BiCuTeO [R3m] by ML-r2SCAN -> volumetric mass density 8.11 g/cm³
Si₂Cu₁₃ [#69] by ML-r2SCAN -> volumetric mass density 8.34 g/cm³